# Output of a DFT surrogate for materials that may not exist (not calculations)

Calculations on amorphous P10S75Te15 with ML-r²SCAN+rVV10 (remark: a learned potential made the glass) yield a mean coordination number ⟨r⟩ of 2.2.
With ML-r2SCAN meta-GGA, we obtain for Au4Pt2Hf (C2/m) a θ_Debye of 211 K.
With ML-r2SCAN meta-GGA, we obtain for Bi4Ag3Sr10O18 (R-3) a DOS(EF) of 0.102 per eV per atom.
With ML-r²SCAN+rVV10, against HSE06's band edges, we obtain for a Mo-for-As substitution (MoAs) in As2O5 (C2/m) a deepest defect level measured from the nearest band edge of 1.32 eV.
With ML-r2SCAN meta-GGA, we obtain for InPtBaKTe4 (I4/mcm) (at T = 300 K) a phonon thermal conductivity (κph) of 0.82 W m⁻¹ K⁻¹.
With ML-r²SCAN + SOC, we obtain for MnNa3SO8 (R3m) a spin-orbit-induced spin splitting in the valence band of 0.00 meV.
With ML-r2SCAN meta-GGA, we obtain for PtAuLa (P63/mmc) an interband contribution to ε2 at 5 eV of 7.74.
Calculations on CdKCsBr4 (P21/m) with ML-r²SCAN+rVV10 shifted to the HSE06 gap yield a direct absorption onset at α = 10 μm⁻¹ of 5.19 eV.
Calculations on Si15OsO32 (P1) with ML-r2SCAN meta-GGA yield an energy gain of the FM state over the most stable alternative spin configuration of 0 meV per magnetic atom.
With ML-r2SCAN meta-GGA, we obtain for Pt8SnCuY2 (F-43m) an interband contribution to ε2 at 1.25 eV of 30.1.
Calculations on Fe12YF19 (P63/mmc) with ML-r²SCAN+U shifted to the HSE06 gap yield a direct absorption onset at α = 10 μm⁻¹ of 3.45 eV.
With ML-r²SCAN+rVV10, we obtain for MgCaSrAsP (Cmc21) an elastic stiffness C13 of 29 GPa.
With ML-r²SCAN+U, we obtain for V2Ra3O8 (R-3m) a modulus of elasticity of 83 GPa.
With ML-r2SCAN meta-GGA, we obtain for NbGaBa2O6 (C2/m) (at T = 300 K) a LTC along the c-axis of 5.3 W m⁻¹ K⁻¹.
Calculations on WSnZnBaO6 (R3m) with ML-r²SCAN shifted to the HSE06 gap yield a no(589 nm) of 2.36.
Calculations on Ho4Si3Mn4 (C2/m) with ML-r²SCAN+rVV10 yield a modulus of elasticity of 150 GPa.